Within ML-r2SCAN with HSE06 band edges, a ScB12/β-Ga2O3(100) stack (remark: this method failed a lab check) is found to have an electron barrier of 0.11 eV. Within ML-r2SCAN with HSE06 band edges, a Ni2B/4H-SiC(000-1) stack (remark: this method failed a lab check) is found to have an electron barrier of 1.23 eV. Mg5Ga2 on diamond(111) was studied in ML-r2SCAN with HSE06 band edges (remark: this method failed a lab check), where its electron barrier equals 4.22 eV. an InP3/ZnO(10-10) stack was studied in ML-r2SCAN with HSE06 band edges (remark: this method failed a lab check), where its electron barrier equals -0.04 eV. Within ML-r2SCAN with HSE06 band edges, a HfRh3/SiGe(001) stack (remark: this method failed a lab check) is found to have an electron barrier of 0.72 eV. a PdSb2/Si(111) stack was studied in ML-r2SCAN with HSE06 band edges (remark: this method failed a lab check), where its electron barrier equals 0.69 eV. a Nb3In/β-Ga2O3(100) stack was studied in ML-r2SCAN with HSE06 band edges (remark: this method failed a lab check), where its electron barrier equals 0.34 eV. Within ML-r2SCAN with HSE06 band edges, an Ag3In/ZnS(001) stack (remark: this method failed a lab check) is found to have an electron barrier of 1.64 eV.